Estimates from a network trained on simulations (not simulated directly)

1. rhombohedral KS8Te3Tl3W6 (#161): ML-DFT (r2SCAN) predicted Eg (direct) 1.53 eV
2. tetragonal MoO2(100)/tetragonal LaCuOSe(102) contact: ML-r2SCAN+rVV10 with HSE06 band edges (remark: this method failed a lab check) p-type SBH 0.41 eV
3. Dy2Sc2Ge2C (I4/mmm): ML-DFT (r2SCAN) interband ε2 at 5 eV 8.12
4. Ba4Fe2MoWO10 (P-1): ML-r2SCAN+U volume magnetization μ0M 0.011 T